Crystal & Theory & Remark & Valence-band offset (first layer minus the second layer) [eV] \\
\hline
GaAs$_{1-x}$Sb$_x$ (x = 0.9375)/In$_{0.25}$Al$_{0.75}$As$_{0.1875}$Sb$_{0.8125}$, (001) orientation, at the in-plane lattice constant of GaSb & ML-HSE06 + SOC & this method failed a lab check & 0.37 \\